Within ML-r2SCAN+rVV10, Hf/Mn site exchange in HfMn2S2Se2 in Aea2, orthorhombic (charge: 0) is found to have a site-exchange energy for two neighboring atoms of 0.70 eV.

Within ML-DFT-r2SCAN, Sc/Si site exchange in scandium silicide (Sc5Si3) in P6_3/mcm, hexagonal (charge: 0) is found to have a site-exchange energy for two neighboring atoms of 4.85 eV.

Mg/Ir site exchange in magnesium iridium oxide (Mg2IrO4) in Pbam, orthorhombic (charge: 0) was studied in ML-DFT-r2SCAN, where its site-exchange energy for two neighboring atoms equals 1.47 eV.

Ca/W site exchange in radium calcium tungsten oxide (RaCa7W8O32) in P1, triclinic (charge: 0) was studied in ML-DFT-r2SCAN, where its site-exchange energy for two neighboring atoms equals 4.45 eV.